A fitted model's guesses for known or invented materials:

Calculations on MnTa53 (space group R32) with ML-DFT (r2SCAN) yield a spin polarization ratio at the Fermi energy (absolute value) of 0.7 %.
Calculations on TiNi$_{6}$Be$_{2}$Ba$_{3}$ (space group P4mm, No. 99) with ML-DFT (r2SCAN) yield an energy advantage of parallel spin alignment over the best alternative arrangement of -1 meV per magnetic atom.
Calculations on Rh$_{3}$Sr$_{2}$Te$_{2}$ (space group R$\bar{3}$m, No. 166) with ML-DFT (r2SCAN) yield an interband ε$_{2}$ at 5 eV of 6.31.
With ML-DFT (r2SCAN), we obtain for BaGaH$_{5}$ (space group Pna2$_{1}$, No. 33) a largest electromechanical coupling k_t² of 3.82 %.
Calculations on Ag$_{2}$IrPt (space group P$\bar{6}$2m, No. 189) with ML-DFT (r2SCAN) yield an interband ε$_{2}$ at 3 eV of 11.8.
With ML-DFT (r2SCAN), we obtain for SrK$_{2}$P$_{4}$O$_{12}$ (space group P4/nbm, No. 125) (at 300 kelvin) a lattice thermal diffusivity (D$_{lat}$) of 0.81 mm²/s.
With ML-DFT (r2SCAN), we obtain for SrRh$_{4}$B$_{4}$ (space group P4$_{2}$/n, No. 86) a product of bulk resistivity and mean free path (ρ$_{0λ}$) along the optimal axis of 11.6 ×10⁻¹⁶ Ω m².
With ML-DFT (r2SCAN), we obtain for NiCo4CuS8 (space group R3m) (remark: probably metallic, and in good metals electrons carry most of the heat) a κ$_{min}$ of 1.17 W/m·K.
With ML-DFT (r2SCAN), we obtain for Mg$_{3}$Ir$_{4}$Sn (space group Pmmm, No. 47) an interband ε$_{2}$ at 0.75 eV of 19.6.
Calculations on Li$_{2}$FeSiSe$_{4}$ (space group Iba2, No. 45) with ML-r2SCAN and PBEsol+U yield a largest effective transverse piezoelectric coefficient of a clamped film of 0.218 C/m².
With ML-DFT (r2SCAN), we obtain for VCrRh$_{6}$ (space group I4/mmm, No. 139) a product of resistivity and mean free path of 8.7 ×10⁻¹⁶ Ω m².
Calculations on Ti$_{2}$NbCo$_{3}$ (space group P4/mmm, No. 123) with ML-DFT (r2SCAN) yield an interband ε$_{2}$ at 3 eV of 26.3.
With ML-r2SCAN+rVV10 and r2SCAN, we obtain for Sr4CaAl4Te11 (space group Pc) a maximum longitudinal g coefficient of 41 mV m/N.
Calculations on Sc$_{4}$ZrPt$_{5}$ (space group P4/mmm, No. 123) with ML-DFT (r2SCAN) yield a stiffness matrix element C$_{44}$ of 48.7 GPa.
With ML-r2SCAN+rVV10, we obtain for cubic KMgF$_{3}$ (100) on top of orthorhombic Cu$_{3}$Sn (100) a shortest nearest-neighbor distance across the interface of 2.38 Å.
With ML-r2SCAN+U, we obtain for RbAgPuI$_{6}$ (space group P$\bar{3}$1c, No. 163) a predicted direct band gap of 0.49 eV.